- Y4Te3S (#65): ML-r2SCAN+rVV10 ε_1 at 633 nm -1.4
- MgCoBeGa (#216): ML-DFT (r2SCAN) ε_1 at 633 nm -0.5
- Y2InZn2 (#15): ML-DFT (r2SCAN) ε_1 at 633 nm -4.6
- Tm3In4 (#63): ML-DFT (r2SCAN) ε_1 at 633 nm -1.7